Values estimated by a neural network (not simulated directly).

We ran ML-r2SCAN+rVV10 with HSE06 band edges on rhombohedral BaSiF6 (11-20) on cubic AlSb (110) and found that its valence band offset of the film with respect to the substrate is -6.39 eV.